Estimated by a model fitted to DFT

We ran ML-predicted HSE06 on the Ga_B–Va_N center in h-BN and found that its binding energy (positive = bound) for neutral defects is 3.39 eV.

When Ge on Si's site next to Pd on C's site in 4H-SiC (P63mc) is calculated with surrogate HSE06, the binding energy (positive = bound) for Ge_Si⁰ + Pd_C⁺ → (Ge_Si–Pd_C)⁺ is 0.15 eV.

We ran ML-estimated HSE06 on the C_O–Va_O center in quartz-type GeO₂ and found that its binding energy (positive = bound) for C_O⁰ + Va_O²⁺ → (C_O–Va_O)²⁺ is 0.81 eV.

We ran ML-estimated HSE06 on the P_Si–Cuᵢ center in diamond cubic Si (Fd3̄m) and found that its binding energy (positive = bound) for P_Si⁺ + Cuᵢ⁰ + e⁻ → (P_Si–Cuᵢ)⁰ is 0.45 eV.

We ran ML-estimated HSE06 on Al on Ga's site next to Fe on Ga's site in beta-Ga2O3 (C2/m) and found that its binding energy (positive = bound) for neutral defects is 0 eV.

When Re on Hf's site next to interstitial N in HfO2 (Pca21) is calculated with estimated HSE06, the binding energy (positive = bound) for neutral defects is 2.03 eV.

We ran ML-predicted HSE06 on C on N's site next to interstitial C in wurtzite GaN (P63mc) and found that its binding energy (positive = bound) for C_N⁻ + Cᵢ⁰ → (C_N–Cᵢ)⁻ is 0.84 eV.

We ran estimated HSE06 on the Mn_Al–Sb_Al center in wurtzite AlN and found that its binding energy (positive = bound) for Mn_Al⁻ + Sb_Al⁻ → (Mn_Al–Sb_Al)²⁻ is 0.18 eV.

When the Li_Al–Va_Al center in alpha-Al₂O₃ (R3̄c) is calculated with ML-estimated HSE06, the binding energy (positive = bound) for neutral defects is 1.45 eV.

We ran ML-HSE06 on the Mg_Si–Y_Si center in low quartz (SiO₂) and found that its binding energy (positive = bound) for Mg_Si⁰ + Y_Si⁰ → (Mg_Si–Y_Si)⁰ is 2.99 eV.

When a vacancy of Ge next to interstitial Mn in zinc-blende SiGe (F-43m) (an ordered alloy) is calculated with ML-estimated HSE06, the binding energy (positive = bound) for Va_Ge⁻ + Mnᵢ⁰ → (Va_Ge–Mnᵢ)⁻ is 2.97 eV.

When the Ca_Mo–Na_Mo center in molybdenite (MoS₂) (P6₃/mmc) is calculated with ML-estimated HSE06, the binding energy (positive = bound) for Ca_Mo⁻ + Na_Mo⁻ → (Ca_Mo–Na_Mo)²⁻ is 1.13 eV.

We ran ML-predicted HSE06 on the P_In–Zr_In center in bixbyite In₂O₃ (Ia3̄) and found that its binding energy (positive = bound) for P_In⁰ + Zr_In⁺ → (P_In–Zr_In)⁺ is 0.39 eV.

We ran ML-HSE06 on the In_Ga–Naᵢ center in ZB GaAs and found that its binding energy (positive = bound) for EF = Ev + Eg/2 is 0.04 eV.

We ran estimated HSE06 on the O_S–Sc_W center in tungstenite (WS₂) (P6₃/mmc) and found that its binding energy (positive = bound) for O_S⁰ + Sc_W²⁻ → (O_S–Sc_W)²⁻ is 0.54 eV.

We ran surrogate HSE06 on the Cl_O–Hᵢ center in MgO (Fm3̄m) and found that its binding energy (positive = bound) for Cl_O⁺ + Hᵢ⁻ → (Cl_O–Hᵢ)⁰ is 0.79 eV.

We ran ML-predicted HSE06 on the Ag_Zr–Oᵢ center in monoclinic ZrO₂ and found that its binding energy (positive = bound) for n-type limit, EF = Ec is -0.59 eV.

When P on C's site next to interstitial H in C (Fd-3m) is calculated with surrogate HSE06, the binding energy (positive = bound) for P_C⁺ + Hᵢ⁻ → (P_C–Hᵢ)⁰ is 1.49 eV.

We ran ML-predicted HSE06 on the F_O–Y_Si center in HfSiO₄ (I4₁/amd) and found that its binding energy (positive = bound) for F_O⁺ + Y_Si⁰ → (F_O–Y_Si)⁺ is 1.03 eV.

We ran surrogate HSE06 on the Al_Ge–Zn_Ge center in Ge-I and found that its binding energy (positive = bound) for neutral defects is -0.13 eV.

When the Sn_Zn–Ta_Ga center in InGaZnO₄ (P2/m) (an ordered alloy) is calculated with ML-predicted HSE06, the binding energy (positive = bound) for Sn_Zn⁺ + Ta_Ga²⁺ → (Sn_Zn–Ta_Ga)³⁺ is -0.63 eV.

When the I_N–Y_Si center in beta-Si₃N₄ (P6₃/m) is calculated with estimated HSE06, the binding energy (positive = bound) for I_N²⁺ + Y_Si⁻ → (I_N–Y_Si)⁺ is 1.9 eV.

We ran surrogate HSE06 on the S_P–Feᵢ center in zinc-blende InP and found that its binding energy (positive = bound) for S_P⁺ + Feᵢ⁺ → (S_P–Feᵢ)²⁺ is -0.39 eV.

We ran ML-HSE06 on the C_S–Ga_Zn center in zinc-blende ZnS and found that its binding energy (positive = bound) for C_S⁰ + Ga_Zn⁺ → (C_S–Ga_Zn)⁺ is 0.38 eV.